Output of a DFT surrogate for possibly hypothetical materials (not calculations).

Task: estimate the ML-r²SCAN result for CaFeMg9 (P63/mmc).
Answer: reflectance (450 nm) 73.7 %

Task: estimate the ML-r²SCAN result for NiSc2Si3 (R-3m).
Answer: reflectance (450 nm) 47.6 %

Q: What does ML-r²SCAN give for B2PrRh3 (P6/mmm)?
A: The reflectance (450 nm) is 44.9 %.

Task: estimate the ML-r²SCAN result for BaInSn3Sr19 (P-42m).
Answer: reflectance (450 nm) 45.7 %

Q: What does ML-r²SCAN give for In2PdY5 (Pbam)?
A: The reflectance (450 nm) is 41.5 %.

Q: What does ML-r²SCAN give for InMg3Pd4 (I4/mmm)?
A: The reflectance (450 nm) is 42.9 %.

Q: What does ML-r²SCAN give for Y2Pt4CuGe3 (P-3m1)?
A: The reflectance (450 nm) is 40.5 %.

Q: What does ML-r²SCAN give for ScAlB4 (P6/mmm)?
A: The reflectance (450 nm) is 40.4 %.

Task: estimate the ML-r²SCAN result for BaCa2LaPt3Rh19 (P23).
Answer: reflectance (450 nm) 64.1 %

Q: What does ML-r²SCAN give for Co6Fe2GaMgNi (I4/mmm)?
A: The reflectance (450 nm) is 55.9 %.

Task: estimate the ML-r²SCAN result for AuSn3Sr2 (Fmmm).
Answer: reflectance (450 nm) 47.7 %

Q: What does ML-r²SCAN+rVV10 give for BiCaCu (I4/mmm)?
A: The reflectance (450 nm) is 49.2 %.

Task: estimate the ML-r²SCAN result for Ag2Ba5Ni3Y10 (P4).
Answer: reflectance (450 nm) 48.8 %

Task: estimate the ML-r²SCAN result for AgMgTiY (P4mm).
Answer: reflectance (450 nm) 58.0 %

Q: What does ML-r²SCAN give for Co2Mg3Sc2 (Cmmm)?
A: The reflectance (450 nm) is 60.7 %.

Q: What does ML-r²SCAN give for Ge4Hf (I4/mmm)?
A: The reflectance (450 nm) is 60.9 %.